Estimates, from a fitted model

For each compound: ML-estimated a-axis lattice constant [Å]; ML-estimated average volume per atom [Å³]; ML-estimated bulk modulus [gigapascals]; ML-estimated highest phonon frequency [cm⁻¹]; ML-estimated thermal conductivity [W/m·K]
Rb2GaGe4O10F (I4/m, no. 87) 9.92 14.92 69 964 1.81
I4/mmm MnAg8 7.83 17.13 90 175 82
In0.25Y0.75 (I4/mmm, no. 139) 5.493 29.1 51 167 8.3
P4/mmm Cr3AgCu4 3.037 13.34 120 272 28.9
SrCo1.09Ni0.91As2 (I4/mmm, no. 139) 4.023 18.39 65 261 13.6
Sc0.95V0.05N0.87O0.1 (Fm-3m, no. 225) 5.166 11.48 200 572 10.0
Cd2PI (R-3m, no. 166) 4.589 29.1 37 297 1.43
I4/mmm Rh2.04Mn1.3Sb0.7 4.391 15.06 160 237 19.9